A fitted model's guesses for known or invented materials (not calculations).

1. CaY3HfCuBi7 [P-6]: ML-r2SCAN+rVV10 width of the energy range where the principal components of Re ε differ in sign 0.001 eV
2. Y$_{6}$SiAs$_{2}$P$_{3}$ [C2/m]: ML-r2SCAN+rVV10 width of the energy range where the principal components of Re ε differ in sign 0.000 eV
3. Lu$_{3}$PC$_{3}$ [Cmcm]: ML-r2SCAN width of the energy range where the principal components of Re ε differ in sign 0.060 eV
4. CaSc$_{4}$Al$_{5}$ [P4/mmm]: ML-r2SCAN width of the energy range where the principal components of Re ε differ in sign 0.000 eV
5. V$_{7}$Au$_{3}$Al [P3m1]: ML-r2SCAN width of the energy range where the principal components of Re ε differ in sign 0.000 eV
6. La$_{2}$Ni$_{4}$CuSn$_{3}$ [P-4m2]: ML-r2SCAN width of the energy range where the principal components of Re ε differ in sign 0.000 eV
7. Er [P63/mmc]: ML-r2SCAN width of the energy range where the principal components of Re ε differ in sign 0.000 eV
8. Li$_{3}$Si$_{5}$ [P4/mmm]: ML-r2SCAN width of the energy range where the principal components of Re ε differ in sign 0.041 eV
9. BaIrTe$_{3}$ [Pnma]: ML-r2SCAN width of the energy range where the principal components of Re ε differ in sign 0.001 eV
10. CrAgAl$_{2}$ [Pmm2]: ML-r2SCAN width of the energy range where the principal components of Re ε differ in sign 0.000 eV
11. Y$_{3}$Nb$_{3}$Cu$_{18}$Ni$_{2}$Sn$_{5}$ [P4/nmm]: ML-r2SCAN width of the energy range where the principal components of Re ε differ in sign 0.000 eV
12. Ca6Ni2Ga [P4/ncc]: ML-r2SCAN width of the energy range where the principal components of Re ε differ in sign 0.000 eV
13. Nb$_{6}$Tc$_{2}$Al [C2/m]: ML-r2SCAN width of the energy range where the principal components of Re ε differ in sign 0.000 eV
14. Nb4HS8 [P3m1]: ML-r2SCAN width of the energy range where the principal components of Re ε differ in sign 0.128 eV
15. IrCu$_{4}$Zn$_{4}$ [I4/mmm]: ML-r2SCAN width of the energy range where the principal components of Re ε differ in sign 0.000 eV
16. MgZnSi2 [Cmcm]: ML-r2SCAN width of the energy range where the principal components of Re ε differ in sign 0.203 eV
17. Sc$_{4}$Te$_{2}$Se [Pnma]: ML-r2SCAN width of the energy range where the principal components of Re ε differ in sign 0.000 eV
18. SnPd3Pt10Rh2 [P-1]: ML-r2SCAN width of the energy range where the principal components of Re ε differ in sign 0.000 eV
19. SrNiAl$_{4}$ [Cmcm]: ML-r2SCAN width of the energy range where the principal components of Re ε differ in sign 0.000 eV
20. DyNiGa6 [P4/mmm]: ML-r2SCAN width of the energy range where the principal components of Re ε differ in sign 0.000 eV
21. Ti$_{10}$CuGe$_{5}$ [I422]: ML-r2SCAN width of the energy range where the principal components of Re ε differ in sign 0.000 eV
22. Sc2GaIr5B2 [P4/mbm]: ML-r2SCAN width of the energy range where the principal components of Re ε differ in sign 0.000 eV
23. ordered Ba0.5Sr0.5Rh2As2 [Cmmm]: ML-r2SCAN width of the energy range where the principal components of Re ε differ in sign 0.000 eV
24. Ca$_{3}$Al$_{2}$Sn$_{2}$MoRu$_{4}$ [P4/mmm]: ML-r2SCAN width of the energy range where the principal components of Re ε differ in sign 0.000 eV